Machine-learning estimates, not calculations

Task: estimate the ML-estimated HSE result for substitutional Li on the Zn site complexed with a Be interstitial defect (Li(Zn)–Be(i)) in sphalerite zinc(II) selenide.
Answer: binding energy (positive if they attract) (Li_Zn(-1) + Be_i(+2) → Li_Zn–Be_i(+1)) 1.23 eV